The following values are all machine-learning estimates of the named functional's results, rather than calculations or measurements. Some random noise has been added.

Note that the ML-predicted HSE06 association energy (energy released on pairing, with all species neutral) for tetragonal SrTiO3 containing one Zr atom in place of a host Ti atom and the Se_O substitutional defect as nearest neighbours is 0.2 eV.
Density functional theory with ML-predicted HSE06 puts the defect-pair binding energy (all species neutral, positive for attraction) for Te at a site normally held by O with one F atom in an interstitial position as its nearest neighbour in litharge-type SnO at about 0.69 eV.
The ML-predicted r2SCAN best-site segregation energy for substitutional S on the Si site placed at the amorphous Dy2O3-on-SiGe(001) interface (remark: an idealized interface; a learned potential made the glass) is -1.6 eV.
Method: ML-predicted HSE06; property: interstitial binding energy (relative to the existing neutral cluster and a distant neutral interstitial, positive if bound); structure: a vacancy decorated with three P on adjacent substitutional sites in germanium after capturing an extra vanadium atom between lattice sites; value: about 3.7 eV.
Next is the defect formed when the Ti monovacancy captures a single Sc interstitial in anatase TiO2, where ML-predicted HSE06 puts the binding energy (separated minus paired, all defects neutral) at about 8.3 eV.
In the case of a film of Rh(111) on La2SiO5(100) (X1 oxyorthosilicate structure) with an amount of Cl equivalent to 0.59 ML at the interface (remark: not checked against measurements), the work of separation (relaxed, with the impurity staying on whichever surface gives the lower energy) from ML-predicted r2SCAN is 0.5 J/m2.
The predicted minimum segregation energy (interface minus semiconductor interior, at the most favourable site) for Pt at an interstitial site where WSi2 (MoSi2 type) meets Si(001) (remark: an idealized interface), using ML-predicted r2SCAN, is about -2.4 eV.
The ML-predicted r2SCAN value of the work of adhesion (energy per area to part the interface into relaxed surfaces, leaving the impurity where the energy is lower) for Pd(001) on CrB-type VB(101) with O at an areal density of 8.9 nm^-2 between them (remark: not checked against measurements) is 0.41 J/m2.
For reference, the ML-predicted r2SCAN interfacial work of separation (both surfaces relaxed, impurity retained by the one that binds it more strongly) for an interface holding Mn at a dose of 6.3e14 cm^-2 between Mo(110) and bixbyite-type Y2O3(110) (remark: not checked against measurements) is about 2.1 J/m2.
This section concerns the Zr(0001)/A-type sesquioxide-type La2O3(0001) boundary decorated with C impurities at 7.5e14 cm⁻² (remark: not checked against measurements), whose separation energy per unit area (after relaxation, impurity kept on the side that minimizes the energy) in ML-predicted r2SCAN is about 1.6 J/m2.
For reference, the ML-predicted r2SCAN+rVV10 relaxed work of separation (impurity left on the energetically preferred surface) for the Ni(111)/PtCoO2(01-12) (delafossite structure) junction incorporating 2.9 atoms of S per square nanometre (remark: this method has passed no lab check, and failed one on pairs that react) is 1.5 J/m².
The defect-defect binding energy obtained with ML-predicted HSE06 for a defect pair in θ-Al2O3 with the Sb-on-Al substitution next to Pd substituting for Al (remark: all defects neutral) is 1.6 eV.
What does ML-predicted HSE06 give for the pair dissociation energy (energy needed to split the neutral pair into isolated neutral defects) of substitutional Si on the Zn site and a single Re atom replacing Zn side by side in ZnO (P63mc)? 0.42 eV.
The ML-predicted HSE06 result for the binding energy (neutral pair relative to its separate neutral parts, positive if bound) of Br at a site normally held by O as a nearest neighbour of W substituting for Al in rhombohedral LaAlO3 is 0.27 eV.
What does ML-predicted r2SCAN give for the interfacial segregation energy of substitutional In at the VSn2 (relaxed from COD 1528218)/Ge(111) interface (remark: an idealized interface)? -0.8 eV.
According to ML-predicted HSE06, the pair binding strength (energy by which the neutral pair lies below its separate neutral constituents) for a single C interstitial paired with one Cl atom in place of a host Ge atom at nearest-neighbour distance in Ge (Fd-3m) equals 2.4 eV.
We consider the B-on-Ge substitution where Ru (hcp) meets Ge(110) (remark: an idealized interface), for which the ML-predicted r2SCAN interface segregation energy (referenced to the dopant inside the semiconductor, negative if the best interface site attracts it) is -1.2 eV.
ML-predicted HSE06 | the 1NN complex of As occupying one O site with Sb at a site normally held by Si in hafnon, HfSiO4 | neutral-pair binding energy (positive when the pair is more stable than its separate neutral parts) | 4.4 eV
